ML-r2SCAN gives C44H32O2P2 (space group C2, #5) (temperature: 300) a mean lattice thermal conductivity with one isotope of each element at 300 K by the Boltzmann equation in r2SCAN of 1.38 W/(m K).

ML-r2SCAN+U gives HfO6PtZn (space group P42nm, #102) (evaluated at temperature T = 300 K) an isotopically pure lattice thermal conductivity of 4.7 W/(m K).

ML-r2SCAN predicts that Al8C9Si5 (space group I213, #199) (temperature: 300) has a mean lattice thermal conductivity with one isotope of each element at 300 K by the Boltzmann equation in r2SCAN of 18.1 W/(m K).

ML-r2SCAN gives CsLaS2 (space group R-3m, #166) a mean lattice thermal conductivity with one isotope of each element at 300 K by the Boltzmann equation in r2SCAN of 2.80 W/(m K).